Machine-learning estimates, not calculations

formula, symmetry, case, functional, remark, result
bixbyite diindium trioxide, -, Na–Ag defect pair (Na_In–Ag_In), ML-HSE06, -, binding energy (positive = bound) for Fermi level at the host's own trapped hole's level 0.8 eV
sphalerite zinc monoselenide, -, F–Ag defect pair (F_Se–Ag_Zn), ML-HSE06, -, binding energy (positive = bound) for (Ag_Zn–F_Se)[+] from Ag_Zn[0] + F_Se[+] 0.6 eV
diamond-cubic Ge, Fd-3m, vacancy of Ge next to interstitial Co, surrogate HSE06, -, binding energy (positive = bound) for EF at the CBM 1.73 eV
4H-carborundum, "P63mc, No. 186", Hf–Be defect pair (Hf_C–Be_Si), ML-HSE06, -, binding energy (positive = bound) for neutral pair from neutral constituents 4.23 eV
low quartz (silicon(IV) oxide), -, O–N defect pair (O_i–N_O), ML-estimated HSE06, shallow levels aren't counted, (+/2+) thermodynamic transition level above the valence band edge 0.43 eV
zinc-blende Si0.5Ge0.5, "F-43m, No. 216", "P–F defect pair (P_Ge–F_Si), an ordered alloy", surrogate HSE06, shallow levels aren't counted, (2-/-) thermodynamic transition level above the valence band edge 1.09 eV
monoclinic HfO2, P21/c, interstitial Cu next to interstitial Li, ML-predicted HSE06, shallow levels aren't counted, (2-/0) thermodynamic transition level above the valence band edge 5.6 eV
cuprite (red copper oxide), -, vacancy–N defect pair (Va_Cu–N_O), ML-predicted HSE06, -, binding energy (positive = bound) for EF at the CBM -0.88 eV
wurtzite gallium mononitride, "P63mc, No. 186", N–N defect pair (N_Ga–N_Ga), ML-estimated HSE06, -, binding energy (positive = bound) for (N_Ga–N_Ga)[0] from N_Ga[0] + N_Ga[0] 2.16 eV
cubic gallium(III) antimonide, -, Si–Ag defect pair (Si_Ga–Ag_Ga), ML-estimated HSE06, -, binding energy (positive = bound) for (Ag_Ga–Si_Ga)[0] from Ag_Ga[-] + Si_Ga[+] 0.32 eV
wurtzite AlN, P63mc, "Ti on Al's site next to interstitial vanadium (V, which isn't a vacancy)", surrogate HSE06, -, binding energy (positive = bound) for (Ti_Al–vanadium_i)[-] from Ti_Al[-] + vanadium_i[0] 1.3 eV
cubic Sc2O3, Ia-3, B on Sc's site next to interstitial N, surrogate HSE06, shallow levels aren't counted, (-/+) thermodynamic transition level above the valence band edge 2.76 eV
diamond cubic Si, Fd-3m, Au on Si's site next to Zn on Si's site, ML-HSE06, -, binding energy (positive = bound) for (Au_Si–Zn_Si)[2-] from Au_Si[0] + Zn_Si[2-] 1.12 eV
sapphire (aluminum(III) oxide), -, Cu–Fe defect pair (Cu_i–Fe_Al), ML-HSE06, -, binding energy (positive = bound) for (Fe_Al–Cu_i)[0] from Fe_Al[-] + Cu_i[+] 1.12 eV
monoclinic ZrO2, P21/c, Ta on Zr's site next to interstitial Cu, ML-predicted HSE06, -, binding energy (positive = bound) for (Ta_Zr–Cu_i)[+] from Ta_Zr[0] + Cu_i[+] 0.29 eV
zinc-blende aluminium arsenide, -, Li–Ba defect pair (Li_Al–Ba_Al), ML-HSE06, shallow levels aren't counted, (-/0) thermodynamic transition level below the conduction band edge 1.53 eV
β-gallium sesquioxide, -, Se–As defect pair (Se_O–As_O), ML-estimated HSE06, shallow levels aren't counted, (3+/5+) thermodynamic transition level above the valence band edge 0.93 eV
ZB gallium monoarsenide, -, C–Ag defect pair (C_Ga–Ag_Ga), ML-HSE06, shallow levels aren't counted, (-/0) thermodynamic transition level above the valence band edge 0.38 eV
CuAu-I ordered In0.5Ga0.5As, -, "Cu–F defect pair (Cu_i–F_As), an ordered alloy", ML-estimated HSE06, -, binding energy (positive = bound) for neutral pair from neutral constituents 0.51 eV
rutile tin(IV) oxide, "P42/mnm, No. 136", K–B defect pair (K_i–B_Sn), ML-HSE06, shallow levels aren't counted, (0/+) thermodynamic transition level below the conduction band edge 2.2 eV
cubic yttrium sesquioxide, "Ia-3, No. 206", Li–Ag defect pair (Li_i–Ag_Y), estimated HSE06, -, binding energy (positive = bound) for (Ag_Y–Li_i)[+] from Ag_Y[0] + Li_i[+] 0.56 eV
fluorite calcium difluoride, -, N–Ga defect pair (N_F–Ga_Ca), ML-predicted HSE06, -, binding energy (positive = bound) for neutral pair from neutral constituents 5.66 eV
wurtzite beryllium monoxide, -, Sr–Li defect pair (Sr_Be–Li_Be), estimated HSE06, -, binding energy (positive = bound) for EF at midgap 0.1 eV
periclase (magnesium monoxide), -, Cu–Hf defect pair (Cu_i–Hf_Mg), surrogate HSE06, -, binding energy (positive = bound) for (Hf_Mg–Cu_i)[0] from Hf_Mg[+] + Cu_i[-] 1.47 eV